Properties predicted by machine learning for possibly hypothetical materials.

When BaFe2Si2O8 (I4_1cd) is calculated with ML-r²SCAN+U and HSE06, the second-order elastic constant C13 is 54 GPa.

When UMn2Si2 (I4/mmm) is calculated with ML-r2SCAN, the second-order elastic constant C13 is 57 GPa.

We ran ML-r2SCAN on Rh2Ge9 (P2_1/c) and found that its second-order elastic constant C13 is 61 GPa.

We ran ML-r2SCAN on Y16In20Ni7Rh (P2/m) and found that its second-order elastic constant C13 is 49 GPa.